Machine-learning estimates, not calculations

- baddeleyite-type hafnium dioxide, complex of substitutional silicon on the hafnium site and an interstitial lithium atom: ML-predicted HSE06 association energy for E$_F$ = E$_v$ + E$_g$/2 (positive if bound) 0.9 eV
- 4H-carborundum (space group P6$_3$mc), manganese diffusing interstitially, q = +2: estimated HSE06 migration barrier 2.94 eV
- wurtzite GaN (space group P63mc), Mn on Ga's site next to Zn on Ga's site: ML-estimated HSE06 association energy for Mn$_\text{Ga}^{2+}$ + Zn$_\text{Ga}^{-}$ ⇌ (Mn$_\text{Ga}$-Zn$_\text{Ga}$)$^{+}$ (positive if bound) 1.09 eV